Values estimated by a neural network for known or invented materials.

ZnTeO3 (R-3) was studied in ML-r2SCAN+rVV10, where its m_h equals 2.40 m_e.
Within ML-r2SCAN with HSE06's shift, a-Hf0.47Ga0.3Si0.23OxNy (N/(N+O) = 0.28) (remark: a learned potential made the glass; this method failed a lab check) is found to have an estimated Tauc bandgap E_g of 4.03 eV.
a-S45Si43Ti12 was studied in ML-r2SCAN+rVV10 (remark: a learned potential made the glass), where its Young's modulus of elasticity equals 43.6 GPa.
Within ML-r2SCAN+rVV10, YZr2Co2NiSb3 (P3m1, #156) (remark: without LO-TO splitting) is found to have an ω_max(Γ) of 254 cm^-1.
amorphous W34Nb31Ta30Pb5 oxide was studied in ML-r2SCAN+rVV10 (remark: a learned potential made the glass), where its Young's modulus of elasticity equals 50.1 GPa.
TiAl(101) on top of layered boron nitride-type BN(0001) was studied in ML-r2SCAN+rVV10 with HSE06 band edges, where its n-SBH equals 3.11 eV.
Within ML-r2SCAN, Zr3V6Ni2SbAu (Amm2, #38) is found to have a plasma frequency ω_p of 1.64 eV.
Within ML-r2SCAN, BaPdCuAl (P-3m1, #164) is found to have a plasma frequency ω_p of 4.89 eV.
Si and Sn on each other's sites in Ca16Sn15SiO48 (P-1) (charge: 0) was studied in ML-r2SCAN, where its formation energy of a close antisite pair equals 1.28 eV.
Within ML-r2SCAN, Tl4O(CO3) (P21, #4) is found to have an average electron effective mass of 0.64 m_e.
Within ML-r2SCAN, Sr/amorphous Al2O3, with 7 O/nm² at the interface (remark: a learned potential made the glass; this method failed a lab check) is found to have a gate electrode EWF of 3.23 eV.
Within ML-r2SCAN+rVV10, the AgAlS2(101)/Mo2N(100) interface (remark: this method failed a lab check) is found to have an ideal work of separation (W_sep) of 1.75 J/m^2.
Within ML-r2SCAN+rVV10, Ca4As2Te (P63/m, #176) (temperature: 300) is found to have an average LTC at 300 K excluding isotope scattering, from r2SCAN Boltzmann transport calculations of 1.60 W/m-K.
the SiB2O5 (11-2) surface (C2, #5) was studied in an ML model of the study of adsorption in HSE06 (starting from r2SCAN's structures), where its OH adsorption energy (HSE06) equals 1.69 eV.
Within ML-r2SCAN, Zr2TaNb2Os3 (P63/mcm, #193) is found to have a plasma frequency ω_p of 3.43 eV.
Zr on Y's site in Y2W3O12 (Pbcn) (in the growth that favours it most) was studied in ML-r2SCAN with HSE06 band edges (remark: further charges may be stable), where its defect formation energy E^f for a mid-gap Fermi level equals -0.06 eV.
Within ML-r2SCAN, Ti2V2Al (C2/m) is found to have a plasma frequency ω_p of 1.90 eV.
Al-site Si in sodalite-type Ca4Al6O13 was studied in ML-DD-RSH-CAM (remark: further charges may be stable), where its (+/0) charge transition level above the VBM equals 7.63 eV.
Within ML-r2SCAN with HSE06 band edges, a vacancy on the Ag sublattice in AgNO3 (Cm, #8) (remark: further charges may be stable) is found to have a (0/-) charge transition level above the VBM of 1.27 eV.
Cs6AlPo3GeBr23 (P21, #4) was studied in ML-r2SCAN+rVV10, where its average electron effective mass equals 1.57 m_e.
Within ML-r2SCAN with HSE06's shift, a-In0.55Sn0.23Zn0.22O1.505 (remark: a learned potential made the glass; this method failed a lab check) is found to have an estimated Tauc bandgap E_g of 2.01 eV.
Within ML-r2SCAN with hybrid band edges, amorphous AlPO4 on 4H-SiC (remark: a learned potential made the glass; this method failed a lab check) is found to have an electron injection barrier of 3.01 eV.
Within ML-r2SCAN+rVV10, amorphous Cu86Si8Al6 oxide (remark: a learned potential made the glass) is found to have a formation energy E_f of -1.44 eV atom⁻¹.
Within ML-r2SCAN, CrMnNi6 (P4/mmm, #123) is found to have a plasma frequency ω_p of 3.83 eV.
Within ML-r2SCAN, Co5TeSe8 (F-43m, #216) (remark: without LO-TO splitting) is found to have an ω_max(Γ) of 279 cm^-1.
A dilute W dopant in fcc Ga was studied in ML-r2SCAN, where its E_sol relative to the pure solute element equals 1.45 eV.
HoRhO3 (R3c, #161) was studied in ML-r2SCAN+rVV10 (remark: 4f levels left out), where its estimated bandgap energy equals 1.35 eV.
Ni6Ge5 (C2/m) was studied in ML-r2SCAN, where its plasma frequency ω_p equals 3.48 eV.
Within ML-r2SCAN+rVV10, 2L-Nb2PtS6 (remark: this method failed a lab check) is found to have a work of adhesion (W_ad) of 0.352 J/m^2.
the InGaSb2(100) [zincblende (110)]/cubic CaZrO3(110) heterojunction was studied in ML-r2SCAN+rVV10 with HSE06 band edges, where its valence band offset (InGaSb2 relative to CaZrO3) equals 3.29 eV.
Within ML-HSE06, a-As11S69Te20 (remark: a learned potential made the glass) is found to have an estimated E_g excluding tail states of 2.03 eV.
Within ML-r2SCAN with HSE06 band edges, VNi3 on AlP(110) (remark: this method failed a lab check) is found to have an n-SBH of 0.73 eV.